{"formula": "CdGa2TeSe3", "sg": "P1, triclinic", "xc": "ML-HSE06 hybrid DFT", "high-frequency dielectric constant": 6.87}
{"formula": "rubidium sodium aluminum fluoride RbNa2AlF6", "sg": "P312, trigonal", "xc": "ML-r2SCAN meta-GGA", "high-frequency dielectric constant": 1.86}
{"formula": "lithium hafnium oxide Li4Hf2O5", "sg": "P1, triclinic", "xc": "ML-HSE06 hybrid DFT", "high-frequency dielectric constant": 5.12}
{"formula": "barium calcium telluride BaCaTe2", "sg": "R-3m, rhombohedral", "xc": "ML-HSE06 hybrid DFT", "high-frequency dielectric constant": 5.55}
{"formula": "SrY3ZnCuTe3Se4", "sg": "P6_3/m, hexagonal", "xc": "ML-HSE06 hybrid DFT", "high-frequency dielectric constant": 7.02}
{"formula": "MgZnAl4As4Te2", "sg": "P-1, triclinic", "xc": "ML-r2SCAN meta-GGA", "clamped-ion permittivity ε_∞ computed with the r2SCAN functional": 7.85}
{"formula": "Ce2SrO2Se2", "sg": "P4_2/nmc, tetragonal", "xc": "ML-r2SCAN+U and HSE06", "high-frequency dielectric constant": 4.95}
{"formula": "potassium silver indium fluoride KAgInF6", "sg": "C2, monoclinic", "xc": "ML-r2SCAN meta-GGA", "high-frequency dielectric constant": 2.30}